According to ML-r2SCAN+rVV10, Pt3Sn(111) on CoSi(110) (FeSi structure) (remark: this method failed a lab check) has an ideal work of separation of 3.06 J m⁻². At the ML-r2SCAN+rVV10 level, CaF2(110) with a Ga(010) overlayer (remark: this method failed a lab check) shows an ideal work of separation of 0.37 J m⁻². According to ML-r2SCAN+rVV10, Al-terminated LiAlO2(101) with a CuPd(110) overlayer (remark: this method failed a lab check) has an ideal work of separation of 1.41 J m⁻². According to ML-r2SCAN+rVV10, Nb2O5(111) with a Cu3Au(111) overlayer (remark: this method failed a lab check) has an ideal work of separation of 0.80 J m⁻². At the ML-r2SCAN+rVV10 level, Sr-terminated SrHfO3(101) with a Ta(110) overlayer (remark: this method failed a lab check) shows an ideal work of separation of 1.41 J m⁻². At the ML-r2SCAN+rVV10 level, W-terminated W2B(001) with an Al3Sc(111) overlayer (remark: this method failed a lab check) shows an ideal work of separation of 4.15 J m⁻². At the ML-r2SCAN+rVV10 level, C-terminated Ti3AlC(001) with a Sc(0001) overlayer (remark: this method failed a lab check) shows an ideal work of separation of 3.22 J m⁻². According to ML-r2SCAN+rVV10, ZrC(110) with an In(101) overlayer (remark: this method failed a lab check) has an ideal work of separation of 2.73 J m⁻². At the ML-r2SCAN+rVV10 level, TiSi(001) with an Au(001) overlayer (remark: this method failed a lab check) shows an ideal work of separation of 2.81 J m⁻². According to ML-r2SCAN+rVV10, MoSi-terminated Mo3Si(001) with a Ru(0001) overlayer (remark: this method failed a lab check) has an ideal work of separation of 4.69 J m⁻². According to ML-r2SCAN+rVV10, Nb2O5(110) with a Nb(110) overlayer (remark: this method failed a lab check) has an ideal work of separation of 2.45 J m⁻². At the ML-r2SCAN+rVV10 level, MgCO3(10−14) with a Ti(0001) overlayer (remark: this method failed a lab check) shows an ideal work of separation of 1.51 J m⁻². According to ML-r2SCAN+rVV10, Si2N2O(110) with a Zn(0001) overlayer (remark: this method failed a lab check) has an ideal work of separation of 1.12 J m⁻². According to ML-r2SCAN+rVV10, Zn(0001) on C-ended Ti3AlC(111) (antiperovskite structure) (remark: this method failed a lab check) has an ideal work of separation of 2.37 J m⁻². At the ML-r2SCAN+rVV10 level, Zn(0001) on RuO2(101) (rutile structure) (remark: this method failed a lab check) shows an ideal work of separation of 1.39 J m⁻². According to ML-r2SCAN+rVV10, CoSi(001) with a Ce(001) overlayer (remark: this method failed a lab check) has an ideal work of separation of 3.39 J m⁻². According to ML-r2SCAN+rVV10, Cr(110) on MgAl2O4(001) (spinel structure) (remark: this method failed a lab check) has an ideal work of separation of 1.08 J m⁻². At the ML-r2SCAN+rVV10 level, GaPO4(01−12) with a NiAl(110) overlayer (remark: this method failed a lab check) shows an ideal work of separation of 0.89 J m⁻². At the ML-r2SCAN+rVV10 level, TaN-terminated Ta2N(10−11) with an Al(111) overlayer (remark: this method failed a lab check) shows an ideal work of separation of 2.37 J m⁻². At the ML-r2SCAN+rVV10 level, N-terminated Ti3AlN(001) with a Sn(100) overlayer (remark: this method failed a lab check) shows an ideal work of separation of 1.58 J m⁻². According to ML-r2SCAN+rVV10, MoO2(010) with a Ru(0001) overlayer (remark: this method failed a lab check) has an ideal work of separation of 2.28 J m⁻². According to ML-r2SCAN+rVV10, AgMg(110) on CoSi2(111) (fluorite structure) (remark: this method failed a lab check) has an ideal work of separation of 2.43 J m⁻². At the ML-r2SCAN+rVV10 level, La2O3(0001) with a CuAu(101) overlayer (remark: this method failed a lab check) shows an ideal work of separation of 0.91 J m⁻². At the ML-r2SCAN+rVV10 level, Sr-terminated SrHfO3(101) with a Na(110) overlayer (remark: this method failed a lab check) shows an ideal work of separation of 0.57 J m⁻².